orthorhombic rubidium silver niobium selenide Rb2AgNbSe4 (Fddd, #70) by ML-r2SCAN+rVV10 -> hole effective mass 1.52 m0
Ac2Th2TiO9 (Pca21) by ML-DFT (r2SCAN) -> hole effective mass 3.6 m0
monoclinic Y2MnHg2S4O9 (Cm, #8) by ML-DFT (r2SCAN) -> hole effective mass 4.1 m0
rhombohedral Sr2SbAt (R3, #146) by ML-r2SCAN+rVV10 -> hole effective mass 2.09 m0
Sr3Ca9Zn4S16 (P-1) by ML-DFT (r2SCAN) -> hole effective mass 1.21 m0
orthorhombic Al4As2O9 (Pbam, #55) by ML-r2SCAN+U -> hole effective mass 3.6 m0
monoclinic MgCu5P2PbO12 (C2/m, #12) by ML-r2SCAN+U -> hole effective mass 7.1 m0
triclinic K7YIrTa7O24 (P-1, #2) by ML-DFT (r2SCAN) -> hole effective mass 5.0 m0
orthorhombic strontium zinc palladium oxide SrZnPdO3 (Imm2, #44) by ML-DFT (r2SCAN) -> hole effective mass 1.85 m0
monoclinic In(OH)2Br (P2_1/m, #11) by ML-r2SCAN+rVV10 -> hole effective mass 1.72 m0
tetragonal ScBiO2F2 (P4/nmm, #129) by ML-DFT (r2SCAN) -> hole effective mass 1.18 m0
orthorhombic rubidium lithium bismuth sulfide RbLiBi2S4 (Cmcm, #63) by ML-DFT (r2SCAN) -> hole effective mass 1.01 m0